Estimated by a model fitted to DFT

Compound & Functional & Remark & Work of separation [J/m²] \\
\hline
P63/mmc WB2(10-12) on R-3c InF3(0001) & ML-estimated r2SCAN+rVV10 & this method failed a lab check: work of separation & 1.2 \\
tetragonal Nb$_{4}$N$_{5}$(100) on trigonal CaMg$_{2}$N$_{2}$(0001) & ML-estimated r2SCAN+rVV10 & this method failed a lab check: work of separation & 1.4 \\
K(110) on Mo-terminated MoB$_{2}$(0001) & ML-estimated r2SCAN+rVV10 & this method has passed no lab check, and failed one on pairs that react & 1.1 \\
CuZn(110) on LaOCl(001) (matlockite structure) & ML-estimated r2SCAN+rVV10 & this method failed a lab check: a work of adhesion's change between two substrates & 0.4 \\